Learned estimates of DFT results for possibly hypothetical materials.

With ML-DFT (r2SCAN), we obtain for GeRhIrSr (space group Pmmm) a reflectance at 450 nm of 48.8 %.

With ML-DFT (r2SCAN), we obtain for Ca4Mg2Al3Ni4Rh2 (space group Immm) a reflectance at 450 nm of 54.0 %.

With ML-DFT (r2SCAN), we obtain for LaMgTiPt2 (space group I-4m2) a reflectance at 450 nm of 43.6 %.

Calculations on Hf4CuNiW2 (space group I-4m2) with ML-DFT (r2SCAN) yield a reflectance at 450 nm of 48.2 %.

Calculations on LaPt5Ga2 (space group Immm) with ML-DFT (r2SCAN) yield a reflectance at 450 nm of 55.7 %.

Calculations on YMg5Ni (space group Cmcm) with ML-DFT (r2SCAN) yield a reflectance at 450 nm of 70.6 %.

Calculations on Mn11V15Ga2Fe2Ru12 (space group P4/mmm) with ML-DFT (r2SCAN) yield a reflectance at 450 nm of 58.6 %.

With ML-DFT (r2SCAN), we obtain for Ti2Ir3Zn2 (space group C2/m) a reflectance at 450 nm of 51.4 %.

With ML-DFT (r2SCAN), we obtain for CaB4Ru2Rh2Au (space group I-4m2) a reflectance at 450 nm of 47.4 %.

With ML-DFT (r2SCAN), we obtain for Co4Au2Si7 (space group C2/m) a reflectance at 450 nm of 41.6 %.

With ML-DFT (r2SCAN), we obtain for Ba15Ti2Co2Si19 (space group P4/mmm) a reflectance at 450 nm of 41.0 %.

Calculations on La3Pd2Pt4 (space group C2/m) with ML-DFT (r2SCAN) yield a reflectance at 450 nm of 50.0 %.

With ML-DFT (r2SCAN), we obtain for Al20Ru4RhW7 (space group Amm2) a reflectance at 450 nm of 47.6 %.

Calculations on CuPd4Mg (space group C2/m) with ML-DFT (r2SCAN) yield a reflectance at 450 nm of 54.3 %.

Calculations on Ti4Ta7Mn (space group P4/mmm) with ML-DFT (r2SCAN) yield a reflectance at 450 nm of 47.6 %.

Calculations on BaIrZn3 (space group P4/nmm) with ML-DFT (r2SCAN) yield a reflectance at 450 nm of 36.0 %.